Estimates for ideal, clean interfaces

Na(110)/GaPO₄(011̄2) was studied in estimated r2SCAN+rVV10 (remark: this method failed a lab check: a work of adhesion's change between two substrates), where its ideal work of separation (W_sep) equals 1.6 J/m2.
Within estimated r2SCAN+rVV10, P2₁/m MoTe₂(001) grown on Pnma HfSi(001) is found to have a separation work of 0.84 J/m2.
I4₁/amd Sn(101) grown on P4/nmm LaOF(100) was studied in estimated r2SCAN+rVV10 (remark: this method failed a lab check: work of separation), where its separation work equals 0.66 J/m2.
Im-3m Nb(110) on Fm-3m NaI(110) was studied in estimated r2SCAN+rVV10 (remark: this method failed a lab check: work of separation), where its separation work equals 0.74 J/m2.
Within estimated r2SCAN+rVV10, Fm-3m Fe3Si(111) on Pm-3m MgPd(111) is found to have a separation work of 2.99 J/m2.
P6̄m2 MoC(101̄0) grown on I4/mcm Ni₂B(101) was studied in estimated r2SCAN+rVV10, where its separation work equals 4.54 J/m2.
P3̄1m Ta₂N(0001) grown on Pm3̄m NdCd(111) was studied in estimated r2SCAN+rVV10, where its separation work equals 3.47 J/m2.
Fm-3m Fe3Al(110) on I4/m Nb5Se4(100) was studied in estimated r2SCAN+rVV10, where its separation work equals 1.58 J/m2.
Within estimated r2SCAN+rVV10, Pnma PtSi(100) on P63/mmc Ti3SiC2(0001) is found to have a separation work of 4.49 J/m2.
I4/mcm Fe2B(101) on P63/mmc MnSb(10-10) was studied in estimated r2SCAN+rVV10, where its separation work equals 2.43 J/m2.
I4/m Zr5Te4(110) on R-3c InF3(01-12) was studied in estimated r2SCAN+rVV10 (remark: this method failed a lab check: work of separation), where its separation work equals 1.05 J/m2.
Within estimated r2SCAN+rVV10, Pm-3m NdCd(110) on I-42d CaGeN2(110) (remark: this method failed a lab check: work of separation) is found to have a separation work of 1.95 J/m2.
Within estimated r2SCAN+rVV10, R3̄c LaCuO₃(112̄0) grown on Cmc2₁ Cs₂Se₃(010) (remark: this method failed a lab check: work of separation) is found to have a separation work of 0.51 J/m2.
Within estimated r2SCAN+rVV10, Cmcm ZrSi(010) grown on Fd3̄m ZrMo₂(111) is found to have a separation work of 4.41 J/m2.
Within estimated r2SCAN+rVV10, P6₃/mmc Be(101̄1) grown on P2₁/m Nb₂Se₃(101̄) is found to have a separation work of 0.53 J/m2.
Within estimated r2SCAN+rVV10, Fm3̄m Pb(111) grown on P6₃/mcm Nb₅N₆(0001) is found to have a separation work of 1.62 J/m2.
Within estimated r2SCAN+rVV10, F4̄3m ZnS(100) grown on Cmc2₁ Ca₃Ti₂O₇(100) is found to have a separation work of 1.21 J/m2.
Within estimated r2SCAN+rVV10, Pm3̄m YbIn(111) grown on P6₃/mmc BN(0001) (remark: this method failed a lab check: work of separation) is found to have a separation work of 0.48 J/m2.
Within estimated r2SCAN+rVV10, P3̄m1 SnSe₂(0001) grown on Pmn2₁ Cu₃PSe₄(010) is found to have a separation work of 0.26 J/m2.
Pd(111)/Mo-terminated Mo₃Si(001) was studied in estimated r2SCAN+rVV10 (remark: this method has passed no lab check, and failed one on pairs that react), where its ideal work of separation (W_sep) equals 4.15 J/m2.
Within estimated r2SCAN+rVV10, P6₃/m Nb₃Te₄(101̄0) grown on Pm3̄m AuZn(100) is found to have a separation work of 1.49 J/m2.
Within estimated r2SCAN+rVV10, P6₃/mmc Tl(0001) grown on I4₁/amd Sn(100) is found to have a separation work of 0.9 J/m2.
Within estimated r2SCAN+rVV10, P-3m1 Sb2Te(0001) on Fm-3m InTe(111) is found to have a separation work of 0.75 J/m2.
P4/mmm CuAu(110) on I4/mmm Sr4As2O(001) was studied in estimated r2SCAN+rVV10 (remark: this method failed a lab check: work of separation), where its separation work equals 1.32 J/m2.